Rough figures, taken from calculations and perturbed at random.

Approximate r2SCAN+rVV10 with HSE06 band edges puts the VBO (InBO₃ − IrF₃) for a film of InBO₃(101̄4) on IrF₃(101̄4) at -2.1 eV.
The unrelaxed work of separation for crystalline Mo3TaN4 on amorphous Al2O3 with 7 O/nm² between them (remark: a learned potential made the glass), according to approximate r2SCAN, is 3.5 J m⁻².
In the approximate HSE06 description of an O–H defect pair (Oᵢ–Hᵢ) in beta-Ga₂O₃ (#12) (remark: the host may rearrange around H_i–O_i(0)), the metastable (1+/0) donor level below the conduction band is 1.1 eV.
Within approximate HSE06, the band line-up shift (Si₀.₅Ge₀.₅ minus Si) for substitutional Pb on Ge or Si sites at the Si₀.₅Ge₀.₅/Si(110) interface (1.19×10¹⁴/cm²) (remark: the alloy is an ordered stand-in) comes to -0.01 eV.
In this work, the grain boundary segregation free energy for Rh dissolved in Pd at 900 K at the approximate r2SCAN level is -0.14 eV.
Approximate HSE06 with spin–orbit coupling predicts the VBO (Al₀.₂₅Ga₀.₇₅As₀.₅Sb₀.₅ − Al₀.₆₈₇₅Ga₀.₃₁₂₅As₀.₈₁₂₅Sb₀.₁₈₇₅) for an Al₀.₂₅Ga₀.₇₅As₀.₅Sb₀.₅/Al₀.₆₈₇₅Ga₀.₃₁₂₅As₀.₈₁₂₅Sb₀.₁₈₇₅ heterostructure grown on In₀.₈₇₅Ga₀.₁₂₅P(110) to be 0.54 eV.
If you need the E_seg (from bulk Si) for interstitial F at the Ge/Si(001) interface (1.69×10¹⁴/cm²), approximate r2SCAN gives about -0.21 eV.
If approximate HSE06 is used for C on N's site next to Ca on Ga's site in wurtzite GaN (P63mc), the resulting binding energy of the complex (neutral defects, positive means attraction) is 0.95 eV.
In the case of Au migration by the interstitial mechanism in TiO2 (I41/amd, anatase, charge +1), the 3D migration barrier from approximate r2SCAN is about 0.92 eV.
The approximate r2SCAN (Ansatz, unrelaxed) functional places the impurity segregation energy from the bulk for boron incorporated in the film on the silicon site surrounded by 4 titanium and 4 silicon atoms (site 2) in sample 3 of silicon contacted with amorphous Ti₀.₅₀Si₀.₅₀ at about -0.96 eV.
For the (2−/3−) triple acceptor level above the valence band for a Zn–C defect pair (Zn_{Al}–C_{Al}) in alpha-Al₂O₃ (remark: C_Al–Zn_Al(-3) has rearranged away from the named sites; the host may rearrange around C_Al–Zn_Al(-3)), the approximate HSE06 value is about 7.06 eV.
Note on diffusion of interstitial Sb in orthorhombic YF₃ (+3 charge state): Em along [0 1 0] with approximate HSE06 is 1.11 eV.
